What's the ML-estimated Debye temperature Θ_D of NiH$_4$Br$_2$O$_2$? It's 283 K.
What's the ML-estimated Debye temperature Θ_D of HoSnIr? It's 255 K.